Approximate values from a learned model for materials that may not exist

## SmCoSi (Pnma), neutral Sm vacancy, Sm-rich
ML-r²SCAN results
energy of formation: 3.3 eV

## Ba2Y3ScTe8 (P4/mmm), point defect v_Sc[0], in the scandium-rich limit
ML-r2SCAN+rVV10 results
energy of formation: 5.4 eV

## V12CN3 (C2/m), point defect Va_N[0], in the nitrogen-rich limit
ML-r²SCAN results
energy of formation: 3.8 eV

## Mg2Ti3O8 (P6_3mc), point defect v_O[0], in the oxygen-rich limit
ML-r²SCAN results
energy of formation: 5.6 eV

## La6SnBiSb3Te (Cm), point defect v_La[0], in the lanthanum-rich limit
ML-r²SCAN results
energy of formation: 4.8 eV

## NbGeS (P4/nmm), neutral S vacancy, S-rich
ML-r²SCAN results
energy of formation: 2.8 eV

## YIr3B4 (P6_3/m), point defect v_Ir[0], in the iridium-rich limit
ML-r²SCAN results
energy of formation: 3.2 eV

## SmTa2Si2 (P4/nmm), point defect v_Si[0], in the silicon-rich limit
ML-r²SCAN results
energy of formation: 3.4 eV

## CoCr3Te6 (P-31c), point defect v_Te[0], in the tellurium-rich limit
ML-r²SCAN results
energy of formation: 1.9 eV

## Eu2Ge (Pnma), point defect v_Eu[0], in the europium-rich limit
ML-r²SCAN results
energy of formation: 1.7 eV

## Tl2PbBr4 (Pbam), neutral Br vacancy, Br-rich
ML-r2SCAN+rVV10 results
energy of formation: 2.9 eV

## U2WSi (Fm-3m), point defect v_U[0], in the uranium-rich limit
ML-r²SCAN results
energy of formation: 1.7 eV

## Ba2In2O5 (Ima2), point defect v_Ba[0], in the barium-rich limit
ML-r²SCAN results
energy of formation: 8.1 eV

## GaSiO3 (P2_13), point defect v_O[0], in the oxygen-rich limit
ML-r²SCAN results
energy of formation: 4.8 eV

## Ni5HfO4(BO3)2 (Pnma), neutral O vacancy, O-rich
ML-r2SCAN+U results
energy of formation: 5.5 eV

## Y2RuRh3Si4 (P-4m2), point defect v_Si[0], in the silicon-rich limit
ML-r²SCAN results
energy of formation: 3.0 eV

## GeTe6As3P6 (P-6m2), point defect v_Te[0], in the tellurium-rich limit
ML-r2SCAN+rVV10 results
energy of formation: 0.6 eV

## LiScSb (P4/nmm), point defect v_Sb[0], in the antimony-rich limit
ML-r²SCAN results
energy of formation: 4.0 eV

## RbNbB2O6 (Pna2_1), point defect v_Rb[0], in the rubidium-rich limit
ML-r²SCAN results
energy of formation: 6.0 eV

## WFePd14 (P4/mmm), neutral Pd vacancy, Pd-rich
ML-r²SCAN results
energy of formation: 1.2 eV

## Sr6As2NS (P2_1/c), point defect v_N[0], in the nitrogen-rich limit
ML-r²SCAN results
energy of formation: 2.4 eV

## KNaLiAs (P6_3mc), point defect v_As[0], in the arsenic-rich limit
ML-r2SCAN+rVV10 results
energy of formation: 3.3 eV

## Li2TiGe3O9 (P6_3/m), point defect v_O[0], in the oxygen-rich limit
ML-r²SCAN results
energy of formation: 3.3 eV

## Ta5Al2O12 (C2/m), point defect v_O[0], in the oxygen-rich limit
ML-r²SCAN results
energy of formation: 5.8 eV

## CaAcSi2 (Amm2), point defect v_Ac[0], in the actinium-rich limit
ML-r²SCAN results
energy of formation: 2.7 eV

## Pr2Ni12P7 (P-6), point defect v_Pr[0], in the praseodymium-rich limit
ML-r²SCAN results
energy of formation: 3.6 eV

## Li4Mg2Si3O10 (C2/c), point defect v_O[0], in the oxygen-rich limit
ML-r2SCAN+U results
energy of formation: 6.3 eV

## C10H9BrO5 (P-1), point defect v_O[0], in the oxygen-rich limit
ML-r²SCAN results
energy of formation: 1.9 eV

## TiN (Fm-3m), point defect v_N[0], in the nitrogen-rich limit
ML-PBEsol results
energy of formation: 3.2 eV

## Na4Au2BiP (Amm2), neutral P vacancy, P-rich
ML-r²SCAN results
energy of formation: 2.1 eV

## SrInSi (P4/nmm), neutral Si vacancy, Si-rich
ML-r²SCAN results
energy of formation: 0.5 eV

## ordered CsAl0.75In0.25Te2 (I4/mcm), point defect v_Te[0], in the tellurium-rich limit
ML-r²SCAN results
energy of formation: 2.2 eV